# Neural-network predictions (not first-principles results)

Crystal  Space group  Functional  Remark  Result
BaMg2O3  Cmc21  ML-r2SCAN meta-GGA  without LO-TO splitting  highest Γ-point phonon frequency 620 cm^-1
Sr3Nb2O8 (10-11) surface  R-3m  ML-r²SCAN+rVV10  -  ionization potential 5.0 eV